Estimates, from a fitted model

Columns: ML-estimated highest optical phonon frequency [meV]; ML-estimated thermal conductivity k [W/(m K)]; ML-estimated Debye temperature θ_D [kelvins]
CaHfF6, 78.0 4.5 300
TiO3 (P21/m), 127 5.2 530
CoH4AuO5, 317 2.7 310
La2VNiMo6, 38.2 11 250
CsLiCl2, 34.0 0.77 200
RhBr3, 30.6 2.0 160
Ca2MgMoO6, 99.6 3.3 570
ReAg2Br6, 29.8 0.51 130